Compound; Symmetry; System; Theory; Result
Ba1 In2 Sb4; Pnma; -; ML-r²SCAN; r2SCAN-BTE orientationally averaged lattice thermal conductivity at 300 K in the isotopically pure limit 0.94 W/m-K
K1 Li1 O1; C2/m; for T = 300 K; ML-r2SCAN+rVV10; isotopically pure lattice thermal conductivity 3.9 W/m-K
Ga2 Li8 Se7 Te1 Ti1; P63cm; -; ML-r²SCAN; r2SCAN-BTE orientationally averaged lattice thermal conductivity at 300 K in the isotopically pure limit 4.2 W/m-K
Al8 As14 Ga8 N1 P1; Pmm2; -; ML-r²SCAN; r2SCAN-BTE orientationally averaged lattice thermal conductivity at 300 K in the isotopically pure limit 27.5 W/m-K
Cr3 Dy1 Ge4 Mn4 O24; P2; for T = 300 K; ML-r2SCAN+U; isotopically pure lattice thermal conductivity 8.8 W/m-K
Ba3 O5 Sc2 Se1; P4/mmm; for T = 300 K; ML-r²SCAN; isotopically pure lattice thermal conductivity 3.5 W/m-K
As13 Ge6 In1 Sn3 Te1; R-3; for T = 300 K; ML-r²SCAN; isotopically pure lattice thermal conductivity 3.3 W/m-K
Cs5Sr3PuCl15; Fm-3m; at 300 K; ML-r2SCAN+rVV10; isotopically pure lattice thermal conductivity 0.52 W/m-K
Ag1 O3 Sb1; R-3; -; ML-r²SCAN; r2SCAN-BTE orientationally averaged lattice thermal conductivity at 300 K in the isotopically pure limit 2.54 W/m-K
In1 Se2 Tl1; I4/mcm; -; ML-r2SCAN+rVV10; r2SCAN-BTE orientationally averaged lattice thermal conductivity at 300 K in the isotopically pure limit 0.76 W/m-K
MgY2O4; C2/m; -; ML-r2SCAN+rVV10; r2SCAN-BTE orientationally averaged lattice thermal conductivity at 300 K in the isotopically pure limit 5.4 W/m-K
Y2Cu3Sb3S9; Cm; temperature: 300; ML-r²SCAN; r2SCAN-BTE orientationally averaged lattice thermal conductivity at 300 K in the isotopically pure limit 0.99 W/m-K
Cs2ZnZrSe4; Fddd; at 300 K; ML-r²SCAN; isotopically pure lattice thermal conductivity 0.51 W/m-K
Mg1 Mn3 Se4; Pmn21; -; ML-r²SCAN; r2SCAN-BTE orientationally averaged lattice thermal conductivity at 300 K in the isotopically pure limit 8.3 W/m-K
In1 O7 Si2 Zr1; C2; for T = 300 K; ML-r2SCAN+U; isotopically pure lattice thermal conductivity 3.3 W/m-K
Cs1 Hg1 Sb1; Pbca; temperature: 300; ML-r²SCAN; r2SCAN-BTE orientationally averaged lattice thermal conductivity at 300 K in the isotopically pure limit 0.38 W/m-K
Ag1 Au3 O8 Sc4; P2/m; for T = 300 K; ML-r²SCAN; isotopically pure lattice thermal conductivity 9.2 W/m-K
O6 Rb1 Se2 Y1; Pnma; for T = 300 K; ML-r²SCAN; isotopically pure lattice thermal conductivity 1.02 W/m-K
Rb4GeSiS6; Cm; at 300 K; ML-r²SCAN; isotopically pure lattice thermal conductivity 0.42 W/m-K
TlBaBiWO6; R3; at 300 K; ML-r²SCAN; isotopically pure lattice thermal conductivity 1.17 W/m-K
SrPtScO6; P-1; at 300 K; ML-r²SCAN; isotopically pure lattice thermal conductivity 4.4 W/m-K
Cs1 K1 Se2; Pmc21; for T = 300 K; ML-r2SCAN+rVV10; isotopically pure lattice thermal conductivity 0.63 W/m-K
Fe1 O8 Ru1 Sr4; Cmmm; for T = 300 K; ML-r2SCAN+U; isotopically pure lattice thermal conductivity 4.0 W/m-K
As2 S2 Se1; R-3m; -; ML-r2SCAN+rVV10; r2SCAN-BTE orientationally averaged lattice thermal conductivity at 300 K in the isotopically pure limit 1.88 W/m-K
Cu1 Hg1 I1 Se1; Pna21; -; ML-r²SCAN; r2SCAN-BTE orientationally averaged lattice thermal conductivity at 300 K in the isotopically pure limit 0.49 W/m-K
Fr1 Ga1 Mg2 Te4; Pnma; temperature: 300; ML-r2SCAN+rVV10; r2SCAN-BTE orientationally averaged lattice thermal conductivity at 300 K in the isotopically pure limit 0.47 W/m-K
Li2 Mg1 O3 Si1 Te1; Cm; -; ML-r²SCAN; r2SCAN-BTE orientationally averaged lattice thermal conductivity at 300 K in the isotopically pure limit 6.3 W/m-K
Li3In6Ag3Mg20S32; R32; temperature: 300; ML-r²SCAN; r2SCAN-BTE orientationally averaged lattice thermal conductivity at 300 K in the isotopically pure limit 1.32 W/m-K
Bi2 Ca1 O4; Pbam; for T = 300 K; ML-r2SCAN+rVV10; isotopically pure lattice thermal conductivity 3.4 W/m-K
Cs1 Fr2 Ga3 H9; C2/c; -; ML-r²SCAN; r2SCAN-BTE orientationally averaged lattice thermal conductivity at 300 K in the isotopically pure limit 0.55 W/m-K
Mo1 O4 Pb1; P21/c; for T = 300 K; ML-r²SCAN; isotopically pure lattice thermal conductivity 0.90 W/m-K
Mg1 O6 Sn1 Te1; P312; -; ML-r²SCAN; r2SCAN-BTE orientationally averaged lattice thermal conductivity at 300 K in the isotopically pure limit 10.1 W/m-K